Q: What does ML-r²SCAN+rVV10 give for BaSiN2(010) on a HgF2(110) substrate (remark: this method failed a lab check)?
A: The W_sep is 1.60 J/m².